Surrogate-model predictions

{"formula": "Pnma TlF3(101) on Fm-3m SrO(100)", "xc": "ML-estimated r2SCAN+rVV10", "work of separation [J m⁻²]": 1.61}
{"formula": "Hf3Si2(100) [P4/mbm]/Be(0001) [P63/mmc]", "xc": "ML-estimated r2SCAN+rVV10", "work of separation [J m⁻²]": 2.93}
{"formula": "I4/mcm Fe2B(001) on Im-3m Li(110)", "xc": "ML-estimated r2SCAN+rVV10", "work of separation [J m⁻²]": 2.6}
{"formula": "Ni3S2(01-12) [R32]/YZn(110) [Pm-3m]", "xc": "ML-estimated r2SCAN+rVV10", "work of separation [J m⁻²]": 2.82}
{"formula": "Fmmm Rb2P3(111) on Cmc21 Cs2S3(110)", "xc": "ML-estimated r2SCAN+rVV10", "work of separation [J m⁻²]": 0.31}
{"formula": "Nb(110) [Im-3m]/CaGa2As2(11-20) [R-3m]", "xc": "ML-estimated r2SCAN+rVV10", "remark": "this method failed a lab check: work of separation", "work of separation [J m⁻²]": 2.5}
{"formula": "ZrB2(10-11) [P6/mmm]/YAg(110) [Pm-3m]", "xc": "ML-estimated r2SCAN+rVV10", "work of separation [J m⁻²]": 2.66}
{"formula": "I-43d Y2C3(110) on F-43m CdS(110)", "xc": "ML-estimated r2SCAN+rVV10", "remark": "this method failed a lab check: work of separation", "work of separation [J m⁻²]": 1.86}
{"formula": "Pm-3m SrHg(100) on Fm-3m HfN(100)", "xc": "ML-estimated r2SCAN+rVV10", "work of separation [J m⁻²]": 1.45}
{"formula": "Ni(110) [Fm-3m]/SnS(100) [Pnma]", "xc": "ML-estimated r2SCAN+rVV10", "remark": "this method failed a lab check: work of separation", "work of separation [J m⁻²]": 1.77}
{"formula": "Pnnm NiSb2(010) on Im-3m W(100)", "xc": "ML-estimated r2SCAN+rVV10", "work of separation [J m⁻²]": 3.15}
{"formula": "Ta2B(001) [I4/mcm]/LaPt2(110) [Fd-3m]", "xc": "ML-estimated r2SCAN+rVV10", "work of separation [J m⁻²]": 3.82}
{"formula": "Pnma TiSi(110) on Fm-3m Pd(110)", "xc": "ML-estimated r2SCAN+rVV10", "work of separation [J m⁻²]": 3.94}
{"formula": "WC(11-20) [P-6m2]/Os(10-11) [P63/mmc]", "xc": "ML-estimated r2SCAN+rVV10", "work of separation [J m⁻²]": 6.44}
{"formula": "ZrGe(010) [Pnma]/Mo5Si3(101) [I4/mcm]", "xc": "ML-estimated r2SCAN+rVV10", "work of separation [J m⁻²]": 3.24}
{"formula": "MoO2(101) [P42/mnm]/Be(10-10) [P63/mmc]", "xc": "ML-estimated r2SCAN+rVV10", "work of separation [J m⁻²]": 2.76}
{"formula": "Ti2O3(11-20) [R-3c]/ScGe(001) [Cmcm]", "xc": "ML-estimated r2SCAN+rVV10", "work of separation [J m⁻²]": 1.6}
{"formula": "Nb3Sn(111) [Pm-3n]/In2Si2O7(110) [C2/m]", "xc": "ML-estimated r2SCAN+rVV10", "remark": "this method failed a lab check: work of separation", "work of separation [J m⁻²]": 2.31}
{"formula": "BaS(100) [Fm-3m]/CdSe(10-10) [P63mc]", "xc": "ML-estimated r2SCAN+rVV10", "work of separation [J m⁻²]": 0.59}
{"formula": "Fm-3m YSe(100) on R-3m Ba3As2O8(0001)", "xc": "ML-estimated r2SCAN+rVV10", "remark": "this method failed a lab check: work of separation", "work of separation [J m⁻²]": 0.47}
{"formula": "I4/mcm W2B(001) on P4/nmm SnO(001)", "xc": "ML-estimated r2SCAN+rVV10", "remark": "this method failed a lab check: work of separation", "work of separation [J m⁻²]": 1.73}
{"formula": "R32 Ni3S2(01-12) on Fm-3m RbCl(110)", "xc": "ML-estimated r2SCAN+rVV10", "remark": "this method failed a lab check: work of separation", "work of separation [J m⁻²]": 0.69}
{"formula": "Ti2GaN(0001) [P63/mmc]/Au(110) [Fm-3m]", "xc": "ML-estimated r2SCAN+rVV10", "work of separation [J m⁻²]": 4.22}
{"formula": "LaMg3(100) [Fm-3m]/V2C(110) [Pbcn]", "xc": "ML-estimated r2SCAN+rVV10", "work of separation [J m⁻²]": 2.7}
{"formula": "Ru(10-10) [P63/mmc]/Fe3Al2Si4(001) [Cmcm]", "xc": "ML-estimated r2SCAN+rVV10", "work of separation [J m⁻²]": 5.11}
{"formula": "LiCoO2(10-14) [R-3m]/ZnS(100) [F-43m]", "xc": "ML-estimated r2SCAN+rVV10", "work of separation [J m⁻²]": 0.98}
{"formula": "SrBi2Ta2O9(100) [Cmc21]/PdS2(001) [Pbca]", "xc": "ML-estimated r2SCAN+rVV10", "work of separation [J m⁻²]": 0.42}
{"formula": "WB(001) [I41/amd]/B(01-12) [R-3m]", "xc": "ML-estimated r2SCAN+rVV10", "remark": "this method failed a lab check: work of separation", "work of separation [J m⁻²]": 3.27}
{"formula": "BaZnO2(10-10) [P3121]/HfSiO4(100) [I41/amd]", "xc": "ML-estimated r2SCAN+rVV10", "work of separation [J m⁻²]": 1.77}
{"formula": "Na2S(111) [Fm-3m]/BN(0001) [P63/mmc]", "xc": "ML-estimated r2SCAN+rVV10", "work of separation [J m⁻²]": 0.26}
{"formula": "P-3m1 SiTe2(01-11) on P63/mmc Cd(0001)", "xc": "ML-estimated r2SCAN+rVV10", "work of separation [J m⁻²]": 0.48}
{"formula": "Fm-3m ZrO2(110) on Fddd InOF(101)", "xc": "ML-estimated r2SCAN+rVV10", "work of separation [J m⁻²]": 1.74}